# Learned estimates of DFT results for real and hypothetical materials (not first-principles results)

Calculations on SrLa2Co2O7 (I4/mmm) with ML-r²SCAN+U and HSE06 yield a refractive index of 2.28.
Calculations on orthorhombic ZnMnSiO4 (Cmcm, No. 63) with ML-HSE06 yield a refractive index of 1.82.
With ML-r2SCAN, we obtain for triclinic ErNaW2O8 (P-1, No. 2) a refractive index of 1.96.
With ML-r²SCAN+U and HSE06, we obtain for monoclinic Cu4Co3AlO8 (P2/m, No. 10) a refractive index of 2.54.
With ML-HSE06, we obtain for monoclinic Ba3Mn3Mo3N10 (P2_1/c, No. 14) a refractive index of 2.66.
With ML-r2SCAN, we obtain for orthorhombic Y2ScH3O3 (Imm2, No. 44) a refractive index of 2.15.
With ML-HSE06, we obtain for triclinic Ba4Ca3Hf17O41 (P-1, No. 2) a refractive index of 1.97.
Calculations on monoclinic Ag2In2SSe3 (C2, No. 5) with ML-r²SCAN and r²SCAN+rVV10 yield a refractive index of 2.80.